Estimates, from a fitted model

# ML-estimated band gap [electron-volts]; ML-estimated Debye temperature [K]; ML-estimated Young's modulus E [GPa]; ML-estimated bulk modulus [GPa]; ML-estimated volume per atom [Å³ per atom]
SrPdPb2O5, 1.24, 280, 111, 105, 14.8
Mn0.08Zn0.92Te, 2.29, 214, 56, 48.6, 28
NaIn0.99Sc0.01O2, 3.86, 461, 148, 102, 12.2
In0.08Bi1.92Se3, 0.54, 172, 46.0, 40.3, 28
Cd0.76Mg0.24Te, 1.91, 163, 36.1, 39.9, 33
Nd2Ru1.5Ge0.5O7, 0.68, 427, 167, 165, 12.6
erbium orthoniobate, 4.95, 432, 173, 180, 12.2
dipotassium hexafluorostannate, 7.39, 257, 34.3, 26.3, 15.2
Pr2SnS4, 1.74, 269, 82, 68, 24
ZnH6C7BrN4, 3.59, 243, 16.7, 13.2, 12.8
CrAs3(PbO4)3, 2.76, 283, 70, 60, 14.6
Rb2AgHgI4, 2.53, 101, 15.9, 13.4, 40
RuSbS, 0.95, 420, 219, 129, 18.1
Tl2PdBr4, 1.44, 108, 16.3, 13.5, 34
Ta2GaPI3, 0.80, 166, 52, 35.0, 28
Al15Fe3O37Ti5, 2.68, 773, 267, 197, 9.8